# Estimates from a network trained on simulations for materials that may not exist (not first-principles results)

Calculations on Ba2Al3Si3O13 (P2_1/m, no. 11) with ML-HSE06 hybrid DFT yield a predicted bandgap energy of 1.6 eV.